According to ML-r²SCAN+rVV10, HgNb<sub>2</sub>Se<sub>6</sub> in Pbcn has a modulus of rigidity (G) of 18.7 GPa. At the ML-r²SCAN+rVV10 level, In6Ga2SnSe3S6O in C2/m (temperature: 300) shows a Tr(κ<sub>L</sub>)/3 of the isotopically pure material at 300 K (BTE, r2SCAN functional) of 2.15 W/mK. According to ML-r²SCAN+rVV10 with HSE06 band edges, single-layer PtSe<sub>2</sub> supported on RuAl(110) (remark: this method failed a lab check) has an E<sub>c</sub> − E<sub>F</sub> at the interface of 1.11 eV. According to ML-r2SCAN, Se8BiAs7 in F-43m (at 300 K) has a κ<sub>L</sub> (isotopically pure) of 0.66 W/mK. At the ML-HSE06 with spin–orbit coupling level, GaP/GaAs0.25P0.75 on GaP(110) (remark: this method failed a lab check) shows a valence-band offset (GaP minus GaAs<sub>0.25</sub>P<sub>0.75</sub>) of -0.22 eV. According to ML-HSE06 with spin–orbit coupling, In0.375Al0.125Ga0.5As0.8125P0.1875/GaAs0.0625Sb0.9375 on InP0.375Sb0.625(001) (remark: this method failed a lab check) has a valence-band offset (In<sub>0.375</sub>Al<sub>0.125</sub>Ga<sub>0.5</sub>As<sub>0.8125</sub>P<sub>0.1875</sub> minus GaAs<sub>0.0625</sub>Sb<sub>0.9375</sub>) of -0.35 eV. According to ML-HSE06, KGaS3 in P1 has an estimated VBM–CBM gap of 3.49 eV. At the ML model of a dielectric-dependent hybrid with spin–orbit coupling level, the SrSn<sub>x</sub>Ti<sub>1−x</sub>O<sub>3</sub> (x = 0.5)/KNbO<sub>3</sub> interface, strained to SrTiO<sub>3</sub> (001) (remark: this method failed a lab check) shows a valence-band offset (SrSn<sub>0.5</sub>Ti<sub>0.5</sub>O<sub>3</sub> minus KNbO<sub>3</sub>) of -0.32 eV. According to ML-PBEsol, Hf<sub>4</sub>Re<sub>3</sub>C<sub>4</sub> in I4/mmm has a bulk elastic modulus of 273 GPa. According to ML-r²SCAN+rVV10, C<sub>14</sub>H<sub>16</sub>N<sub>2</sub>O in P-1 has a CBM effective mass of 5.6 m₀. At the ML-r²SCAN with HSE06 band edges level, V<sub>O</sub> in Ba<sub>2</sub>SiO<sub>4</sub> in I4/mmm (remark: further charges may be stable) shows a (1+/0) donor level above the valence band of 3.62 eV. At the ML-r²SCAN+rVV10 with HSE06 band edges level, single-layer BiOBr supported on NbSe<sub>2</sub> (remark: this method failed a lab check) shows an E<sub>c</sub> − E<sub>F</sub> at the interface of 0.87 eV. According to ML-r2SCAN, MgHfAl<sub>2</sub> in Fm-3m has a plasma frequency ω<sub>p</sub> of 5.18 eV. At the ML-r2SCAN level, Ti3TaC3 in Cmcm shows a plasma frequency ω<sub>p</sub> of 3.15 eV. According to ML-HSE06 with spin–orbit coupling, Al0.5Ga0.5N/In0.125Al0.75Ga0.125N on GaN(0001) (remark: this method failed a lab check) has a conduction-band offset (In<sub>0.125</sub>Al<sub>0.75</sub>Ga<sub>0.125</sub>N minus Al<sub>0.5</sub>Ga<sub>0.5</sub>N) of -0.11 eV. At the ML-HSE06 with spin–orbit coupling level, the AlAs<sub>1−x</sub>P<sub>x</sub> (x = 0.8125)/Al<sub>x</sub>Ga<sub>1−x</sub>P (x = 0.375) interface, strained to GaAs (110) (remark: this method failed a lab check) shows a valence-band offset (AlAs<sub>0.1875</sub>P<sub>0.8125</sub> minus Al<sub>0.375</sub>Ga<sub>0.625</sub>P) of -0.29 eV. According to ML-r²SCAN, from the Fermi surface, MnPt<sub>7</sub> in Fm-3m has a mean plasma frequency of 6.22 eV. According to ML-r²SCAN+U and HSE06, Ca<sub>3</sub>SrNb<sub>2</sub>O<sub>9</sub> in C2/m has a high-frequency dielectric constant ε<sub>∞</sub> of 4.01. At the ML-r2SCAN level, ordered Mg<sub>0.5</sub>Zn<sub>0.5</sub>Te<sub>2</sub>(10-1) surface in Pc shows a specific surface energy of 0.24 J m-2. At the ML model of a dielectric-dependent hybrid with spin–orbit coupling level, the Ba<sub>x</sub>Pb<sub>1−x</sub>TiO<sub>3</sub> (x = 0.5)/LaAl<sub>x</sub>Sc<sub>1−x</sub>O<sub>3</sub> (x = 0.75) interface, strained to K<sub>0.5</sub>Na<sub>0.5</sub>NbO<sub>3</sub> (001) (remark: this method failed a lab check) shows a conduction-band offset (LaAl<sub>0.75</sub>Sc<sub>0.25</sub>O<sub>3</sub> minus Ba<sub>0.5</sub>Pb<sub>0.5</sub>TiO<sub>3</sub>) of 2.58 eV. At the ML-r²SCAN+rVV10 with HSE06 band edges level, YTaO<sub>4</sub>(001) deposited on Al(111) [Fd-3m], lattice match 2 shows a valence-band offset (YTaO<sub>4</sub> minus Al) of -4.17 eV. According to ML-r²SCAN+rVV10, MoSe<sub>4</sub> in Fmm2 has a modulus of rigidity (G) of 15.5 GPa. At the ML-r2SCAN level, amorphous Al55Hf34Si11 oxynitride with 30% N (remark: a learned potential made the glass) shows a static relative permittivity of 13.0. According to ML-r2SCAN, Ba<sub>3</sub>In<sub>2</sub>O<sub>6</sub> in I4/mmm has a static relative permittivity of 22.2. According to ML-r2SCAN, non-crystalline Al<sub>0.49</sub>Ta<sub>0.37</sub>Si<sub>0.1</sub>Ti<sub>0.04</sub>O<sub>x</sub> (remark: a learned potential made the glass) has a formation energy per atom of -3.02 eV/atom. At the ML-r²SCAN+rVV10 with HSE06 band edges level, a NiSi<sub>2</sub>(111) contact on AgCd<sub>2</sub>GaS<sub>4</sub>(100) (remark: this method failed a lab check) shows an E<sub>c</sub> − E<sub>F</sub> at the interface of 0.60 eV. According to ML-r2SCAN, SiO<sub>2</sub>/HfO<sub>2</sub> (amorphous, oxide dipole layer with Ga/Ca = 75/25) (remark: a learned potential made the glass; this method failed a lab check; the HfO2 is largely crystalline) has a shift in threshold voltage of -0.215 V. At the ML-r²SCAN+rVV10 with HSE06 band edges level, an YB<sub>6</sub>(111) contact on MgF<sub>2</sub>(100) (remark: this method failed a lab check) shows an E<sub>c</sub> − E<sub>F</sub> at the interface of 2.38 eV. At the ML-r²SCAN+rVV10 level, non-crystalline P<sub>0.69</sub>Si<sub>0.21</sub>Y<sub>0.1</sub>O<sub>x</sub> (remark: a learned potential made the glass) shows an elastic modulus of 56 GPa. At the ML-r²SCAN+rVV10 level, non-crystalline Sn<sub>0.44</sub>Zn<sub>0.34</sub>Zr<sub>0.11</sub>In<sub>0.11</sub>O<sub>x</sub> (remark: a learned potential made the glass) shows an elastic modulus of 118 GPa. According to ML-r2SCAN, Dy2MgS4 in P6322 has a bulk elastic modulus of 73 GPa. At the ML-r²SCAN+rVV10 with HSE06 band edges level, V<sub>S</sub> in Ba<sub>5</sub>O<sub>4</sub>S in Immm (at the allowed chemical potentials that minimize its formation energy) (remark: further charges may be stable) shows a defect formation energy at mid-gap of -1.46 eV.